formula & space group & case & functional & remark & result \\
\hline
crystalline RhAlN2 on amorphous HfO2 & - & - & ML-r²SCAN & a learned potential made the glass; this method failed a lab check & EWF 4.11 eV \\
Cd(0001) on KCl(110) (rock salt structure) & - & - & ML-r²SCAN+rVV10 with HSE06 band edges & - & electron injection barrier 2.63 eV \\
SnPbCu2Se4 (001) surface & I-42m & - & ML-RPBE & - & adsorption energy of COOH calculated with the RPBE functional 0.41 eV \\
amorphous As21Se62Te17 & - & - & ML-r²SCAN+rVV10 & a learned potential made the glass & material density 4.65 g/cc \\
LaTi3O6 & P21/m & - & ML-r²SCAN+U+rVV10 & - & shear modulus G 75 GPa \\
Th3Eu2N2O14 & P1 & - & ML-HSE06 & - & high-frequency relative permittivity 3.94 \\
Ga10NiSr2 & I4/mmm & - & ML-r²SCAN & - & bulk modulus B 68 GPa \\
H-terminated diamond (001)–Ti3SiC2 interface & - & - & ML-r²SCAN with HSE06 band edges & this method failed a lab check & electron injection barrier 4.91 eV \\
Fm-3m TaC (100)/P3121 Se (10-10) & - & - & ML-r²SCAN+rVV10 with HSE06 band edges & this method failed a lab check & electron injection barrier 0.86 eV \\
Pd7ScCa2Si3 (116) surface & I-4m2 & - & ML-r²SCAN & - & WF 4.02 eV \\
I4mm Pb2ZrTiO6(110) [perovskite (100)] on C2/c Ta2O5(111) & - & - & ML-r²SCAN+rVV10 & this method failed a lab check & work of separation 1.74 J m-2 \\
CuAu (101)/Bi2O3 (010) interface & - & - & ML-r²SCAN+rVV10 with HSE06 band edges & - & electron injection barrier 1.41 eV \\
BeTe (001)–RhSn2 interface & - & - & ML-r²SCAN & - & interfacial energy γ 0.84 J m-2 \\
Si8V15O52(AsO4) & R3 & - & ML-HSE06 & - & predicted energy gap 3.81 eV \\
YGa on AlSb(001) & - & - & ML-r²SCAN with HSE06 band edges & this method failed a lab check & electron injection barrier 0.70 eV \\
Nb2B3 & Pnma & neutral V(B) center, at the B-rich extreme & ML-r²SCAN & - & ΔEf 1.05 eV \\